- Rb$_{2}$CaW$_{3}$O$_{12}$ in R$\bar{3}$m, rhombohedral: ML-r²SCAN reflectance (450 nm) 11 %